Surrogate-model predictions

Calculations on Mo on Zr's site next to Te on O's site in monoclinic ZrO2 in P21/c with ML-predicted HSE06 (remark: shallow levels aren't counted) yield a charge-state transition level (2-/3-) referenced to the VBM of 5.19 eV. With ML-estimated HSE06, we obtain for the F_O–Co_i pair in o-HfO2 in #29 (remark: shallow levels aren't counted) a charge-state transition level (4+/3+) referenced to the VBM of 1.35 eV. With ML-HSE06, we obtain for the C_O–Mg_Zn pair in zincite (OZn) (remark: shallow levels aren't counted) a charge-state transition level (+/0) referenced to the VBM of 0.96 eV. Calculations on the C_Al–Mn_Al pair in wurtzite AlN with surrogate HSE06 (remark: shallow levels aren't counted) yield a charge-state transition level (3+/2+) referenced to the VBM of 0.4 eV. With ML-predicted HSE06, we obtain for the Lu_Y–N_i pair in bixbyite O3Y2 (remark: shallow levels aren't counted) a charge-state transition level (+/0) referenced to the VBM of 2.4 eV. With ML-HSE06, we obtain for Si on N's site next to interstitial Fe in β-Si3N4 in P63/m (remark: shallow levels aren't counted) a charge-state transition level (0/-) referenced to the VBM of 4.11 eV. Calculations on the N_O–N_O pair in hexagonal La2O3 with ML-HSE06 (remark: shallow levels aren't counted) yield a charge-state transition level (3+/2+) referenced to the VBM of 2.37 eV. With ML-estimated HSE06, we obtain for the Mg_Si–O_Si pair in 4H-CSi in #186 (remark: shallow levels aren't counted) a charge-state transition level (0/-) referenced to the VBM of 1.56 eV. Calculations on the Fe_Si–Sr_Si pair in alpha-quartz O2Si with ML-HSE06 (remark: shallow levels aren't counted) yield a charge-state transition level (2+/+) referenced to the VBM of 0.52 eV. With surrogate HSE06, we obtain for interstitial F next to interstitial vanadium (V, which isn't a vacancy) in C in Fd-3m (remark: shallow levels aren't counted) a charge-state transition level (+/0) referenced to the VBM of 2.97 eV. Calculations on interstitial F next to interstitial Mn in diamond cubic Si in Fd-3m with ML-HSE06 (remark: shallow levels aren't counted) yield a charge-state transition level (+/0) referenced to the VBM of 0.61 eV. Calculations on the Cl_N–Fe_Ga pair in wurtzite GaN in #186 with ML-estimated HSE06 (remark: shallow levels aren't counted) yield a charge-state transition level (2+/+) referenced to the VBM of 1.22 eV. With surrogate HSE06, we obtain for F on O's site next to a vacancy of O in MgO in Fm-3m (remark: shallow levels aren't counted) a charge-state transition level (2+/+) referenced to the VBM of 3.3 eV. Calculations on the Sc_B–C_i pair in cubic BN with surrogate HSE06 (remark: shallow levels aren't counted) yield a charge-state transition level (+/0) referenced to the VBM of 2.29 eV. Calculations on the Be_Zn–F_i pair in zinc-blende SZn in #216 with ML-predicted HSE06 (remark: shallow levels aren't counted) yield a charge-state transition level (0/-) referenced to the VBM of 0.86 eV. With estimated HSE06, we obtain for the C_O–Si_Ge pair in alpha-quartz GeO2 in #152 (remark: shallow levels aren't counted) a charge-state transition level (0/-) referenced to the VBM of 4.19 eV. With estimated HSE06, we obtain for the C_O–Cr_i pair in α-Al2O3 in #167 (remark: shallow levels aren't counted) a charge-state transition level (4+/2+) referenced to the VBM of 1.96 eV. Calculations on the Fe_Si–Ge_Si pair in N2OSi2 in #36 with ML-predicted HSE06 (remark: shallow levels aren't counted) yield a charge-state transition level (+/0) referenced to the VBM of 0 eV. Calculations on the Ba_Hf–O_i pair in HfO4Zr in #7 (an ordered alloy) with surrogate HSE06 (remark: shallow levels aren't counted) yield a charge-state transition level (2+/0) referenced to the VBM of 0.92 eV. Calculations on the B_Si–W_Hf pair in hafnon (HfO4Si) with ML-estimated HSE06 (remark: shallow levels aren't counted) yield a charge-state transition level (0/-) referenced to the VBM of 4.15 eV. Calculations on the F_Te–F_Te pair in zinc-blende CdTe with ML-predicted HSE06 (remark: shallow levels aren't counted) yield a charge-state transition level (2+/0) referenced to the VBM of 1.15 eV. Calculations on the Mg_In–N_O pair in GaInO4Zn in #10 (an ordered alloy) with ML-predicted HSE06 (remark: shallow levels aren't counted) yield a charge-state transition level (-/2-) referenced to the VBM of 2.75 eV.